Diffusion of interstitial Pt in Ga2Pt3K [P6/mmm, no. 191] (path: the easiest) was studied in ML-r²SCAN on a learned potential's paths, where its barrier height for migration equals 0.9 eV.
Sn vacancy migration in SnPu4GeH8Se4 [P21, no. 4] (ion charge: 2, path: the easiest) was studied in ML-r²SCAN+rVV10 on a learned potential's paths, where its barrier height for migration equals 1.5 eV.
Within ML-r²SCAN on a learned potential's paths, diffusion of interstitial Sr in SrY2O4 (strontium yttrium oxide) [Pnma, no. 62] (ion charge: 2, path: the easiest) is found to have a barrier height for migration of 1.2 eV.
O vacancy migration in Nb3Hf3SrBa2K3O18 [Fdd2, no. 43] (ion charge: -2, path: the easiest) was studied in ML-HSE06 on a learned potential's paths, where its barrier height for migration equals 0.7 eV.
Within ML-HSE06 on a learned potential's paths, Cu vacancy migration in Cu2TeGeS4 [Pmn21, no. 31] (ion charge: 1, path: the easiest) is found to have a barrier height for migration of 0.8 eV.
Within ML-HSE06 on a learned potential's paths, Mg vacancy migration in MoMg2O4 [Fd-3m, no. 227] (ion charge: 2, path: the easiest) is found to have a barrier height for migration of 0.9 eV.
Within ML-r²SCAN on a learned potential's paths, Ta migration by the vacancy mechanism in Ta11W5 [Pm-3m] (path: the easiest) is found to have a barrier height for migration of 1.2 eV.
O vacancy migration in GeRu7O16 [Immm, no. 71] (path: the easiest) was studied in ML-r²SCAN on a learned potential's paths, where its barrier height for migration equals 1.6 eV.
K migration by the vacancy mechanism in K2CuSb [Cmcm] (path: the easiest) was studied in ML-r²SCAN+rVV10 on a learned potential's paths, where its barrier height for migration equals 0.2 eV.
Within ML-HSE06 on a learned potential's paths, Mg vacancy migration in BeMgO2 [Pmc21, no. 26] (ion charge: 2, path: the easiest) is found to have a barrier height for migration of 0.9 eV.
O migration by the vacancy mechanism in SrHfO3 [R3c] (charge: -2, path: the easiest) was studied in ML-r²SCAN on a learned potential's paths, where its barrier height for migration equals 0.6 eV.
Within ML-HSE06 on a learned potential's paths, La migration by the interstitial mechanism in La2AuAlSe5 [Cmc21] (charge: 2, path: the easiest) is found to have a barrier height for migration of 1.1 eV.
Within ML-r²SCAN on a learned potential's paths, diffusion of interstitial Pb in PbSnO3 (lead metastannate) [P4mm, no. 99] (ion charge: 2, path: the easiest) is found to have a barrier height for migration of 0.2 eV.
Within ML-r²SCAN on a learned potential's paths, Re vacancy migration in Re2SiP2 [P-4c2, no. 116] (ion charge: 3, path: the easiest) is found to have a barrier height for migration of 3.7 eV.
Within ML-r²SCAN on a learned potential's paths, La migration by the vacancy mechanism in La5Si3 [P63/mcm] (path: the easiest) is found to have a barrier height for migration of 0.7 eV.
O vacancy migration in NbK5O5 [C2/c, no. 15] (ion charge: -2, path: the easiest) was studied in ML-HSE06 on a learned potential's paths, where its barrier height for migration equals 0.7 eV.